Predictions of a model fitted to DFT for known or invented materials (not first-principles results):

## rhombohedral LiPO₃NH₃ [R3, #146]
ML-r2SCAN results
remark: without LO-TO splitting
highest-frequency Γ mode without LO–TO splitting: 3302 cm-1

## SrLaMnTaO6 [Pc]
ML-r2SCAN+U results
remark: without LO-TO splitting
highest-frequency Γ mode without LO–TO splitting: 759 cm-1

## cubic Zr₃Zn₃Te [Fd3̄m, #227]
ML-r2SCAN results
remark: without LO-TO splitting
highest-frequency Γ mode without LO–TO splitting: 255 cm-1

## triclinic (C₂F₄)₅(C₂IF₃) [P1, #1]
ML-r2SCAN results
remark: without LO-TO splitting
highest-frequency Γ mode without LO–TO splitting: 1588 cm-1

## monoclinic Ti₃InPd₂C₈ [Pm, #6]
ML-HSE06 results
remark: without LO-TO splitting
highest-frequency Γ mode without LO–TO splitting: 1491 cm-1

## tetragonal AgMgAsO₄ [I4̄, #82]
ML-r2SCAN results
remark: without LO-TO splitting
highest-frequency Γ mode without LO–TO splitting: 839 cm-1

## cubic Ti₃S₄ [I4̄3d, #220]
ML-r2SCAN+rVV10 results
remark: without LO-TO splitting
highest-frequency Γ mode without LO–TO splitting: 380 cm-1

## rhombohedral KTlBa₂I₆ [R3, #146]
ML-r2SCAN+rVV10 results
remark: without LO-TO splitting
highest-frequency Γ mode without LO–TO splitting: 128 cm-1

## triclinic SrNdAgTePo₂ [P1̄, #2]
ML-r2SCAN+rVV10 results
remark: without LO-TO splitting
highest-frequency Γ mode without LO–TO splitting: 138 cm-1

## orthorhombic Sr₂BiAlO₅ [Cmc2₁, #36]
ML-r2SCAN results
remark: without LO-TO splitting
highest-frequency Γ mode without LO–TO splitting: 769 cm-1

## cubic Fr₂Ti₃PdSe₁₁ [Pn3̄m, #224]
ML-r2SCAN+rVV10 results
remark: without LO-TO splitting
highest-frequency Γ mode without LO–TO splitting: 335 cm-1

## MnSi [P213]
ML-r2SCAN results
remark: without LO-TO splitting
highest-frequency Γ mode without LO–TO splitting: 447 cm-1